| Formula | Space group | Functional | C13 [GPa] |
|---|---|---|---|
| SrZnO2 | #33 | ML-r2SCAN meta-GGA | 72 |
| Sc2Au2Al | #127 | ML-r2SCAN meta-GGA | 92 |
| Ba4Al7Ge4BiSe24 | #2 | ML-r2SCAN meta-GGA | 20 |
| LiBaUTe3 | #63 | ML-r²SCAN+rVV10 | 21 |
| SrY4Se5 | #139 | ML-r²SCAN+rVV10 | 33 |
| Mg5Rh2Pd | #71 | ML-r2SCAN meta-GGA | 59 |
| Si2AuAl | #123 | ML-r2SCAN meta-GGA | 76 |
| V3Fe5Zn2 | #139 | ML-r2SCAN meta-GGA | 93 |
| Rh2Au6Pt | #164 | ML-r2SCAN meta-GGA | 148 |
| SrCa2(AsO4)2 | P63/mmc | ML-r2SCAN meta-GGA | 53 |
| MgCoAg2 | #123 | ML-r2SCAN meta-GGA | 80 |
| Se2ZnGa | #5 | ML-r2SCAN meta-GGA | 31 |
| Ni4BaF3 | #99 | ML-r2SCAN meta-GGA | 45 |
| Ir6ZrGa | #123 | ML-r2SCAN meta-GGA | 230 |
| Sr2Pd4ZnSc3 | #164 | ML-r2SCAN meta-GGA | 49 |
| In3Co6NiAs15O54 | #2 | ML-r²SCAN+U | 46 |
| Y9Nb6Al3Si4Ge2Pt3 | #160 | ML-r2SCAN meta-GGA | 69 |
| SrZnOSe | #62 | ML-r2SCAN meta-GGA | 37 |
| C4H9NaO7 | #2 | ML-r²SCAN+rVV10 | 20 |
| Ag3Te2S | Cmcm | ML-r²SCAN+rVV10 | 41 |
| Y14Bi7Te15Se8 | #164 | ML-r²SCAN+rVV10 | 18 |
| K2Pd3ZnGa4 | #115 | ML-r2SCAN meta-GGA | 47 |
| Sc4Ru2AlIn | R-3m | ML-r2SCAN meta-GGA | 74 |
| GdGe2TaO8 | I-4m2 | ML-r2SCAN meta-GGA | 136 |